Surrogate-model predictions

3C-SiC [F-43m], S on C's site next to Se on C's site
functional: ML-HSE
binding energy (positive if they attract) (S_C(+2) + Se_C(+2) → S_C–Se_C(+4)): -1.82 eV

monoclinic hafnium dioxide, (Ni_{i}–Y_{Hf}) defect complex
functional: ML-HSE
remark: shallow levels aren't counted
transition level above valence band (+2/+1): 1.31 eV

wurtzite GaN [P63mc], Si on N's site next to interstitial Na
functional: ML-HSE
binding energy (positive if they attract) (Fermi level at the conduction band's bottom): 0.73 eV

alpha-Al2O3 [R-3c], interstitial Cu next to interstitial Cu
functional: surrogate HSE
binding energy (positive if they attract) (Fermi level at the valence band's top): -2.34 eV